Li6CdGe3Te2S8 (space group C2, no. 5), N dopant on a S site by ML-hybrid DFT (HSE06) (remark: further charges may be stable) → transition level above valence band (0/-1) 0.8 eV